Crystal  Symmetry  Theory  Remark  Result
Co2Zn3As4  C2/c  ML-r²SCAN+rVV10  -  formation energy from the elements -0.10 eV per atom
HfCa3O6  R-3  ML-HSE06  -  high-frequency dielectric constant 3.26
Sn (100) contact to monolayer WSSe (Se side down)  -  ML-r²SCAN+rVV10 with HSE06 band edges  this method failed a lab check  electron injection barrier 1.04 eV
TmIn2  P6/mmm  ML-r2SCAN  -  resistivity ρ at 300 K 25.4 μΩ cm
crystalline Zr3Mg/a-HfSiO4 stack  -  ML-r2SCAN  a learned potential made the glass; this method failed a lab check  Φm,eff 3.84 eV
a-Te0.55Sb0.33Ge0.08Y0.04  -  ML-r2SCAN  a learned potential made the glass  dielectric constant κ (static) 38.8
Sn3MoCl2O6F4  P-1  ML-GW (G₀W₀@r²SCAN)  -  predicted electronic band gap 4.55 eV
Fd-3m Ge(100) on P63/mmc MoS2(0001)  -  ML-r²SCAN+rVV10 with HSE06 band edges  -  ΔEv (Ge relative to MoS2) 0.90 eV
a-Hf0.55Ta0.24Y0.21O2.02  -  ML-r²SCAN+rVV10  a learned potential made the glass  Young modulus 130 GPa
a-Nb0.77Si0.19Ti0.04Ox  -  ML-r²SCAN+rVV10  a learned potential made the glass  formation energy relative to the pure elements -2.87 eV per atom
amorphous Sr16S49Te35  -  ML-r²SCAN+rVV10  a learned potential made the glass  formation energy relative to the pure elements -0.38 eV per atom
Al4Bi2S9  P2_1/m  ML-r²SCAN, over all directions  -  electron effective mass 0.65 m0